Estimated by a model fitted to DFT

We ran ML-predicted r2SCAN on In migration by the interstitial mechanism in CdTe (F-43m) (zinc-blende, charge +3) and found that its migration barrier is 1.04 eV.